Properties predicted by machine learning for possibly hypothetical materials (not calculations):

ML-r2SCAN run on Ca5TeSe4 [I4/m] finished: directionally averaged lattice thermal conductivity κl at 300 K for a monoisotopic composition (Peierls–Boltzmann equation, r2SCAN) = 8.5 W/(m K)
ML-r2SCAN run on Hg₂GeI₃ [Cmc2₁, #36] finished: directionally averaged lattice thermal conductivity κl at 300 K for a monoisotopic composition (Peierls–Boltzmann equation, r2SCAN) = 0.240 W/(m K)
ML-r2SCAN run on rhombohedral perovskite LaCoO₃ finished: directionally averaged lattice thermal conductivity κl at 300 K for a monoisotopic composition (Peierls–Boltzmann equation, r2SCAN) = 4.4 W/(m K)
ML-r2SCAN+rVV10 run on Lu₂WO₆ [P2₁2₁2₁, #19] finished: directionally averaged lattice thermal conductivity κl at 300 K for a monoisotopic composition (Peierls–Boltzmann equation, r2SCAN) = 4.2 W/(m K)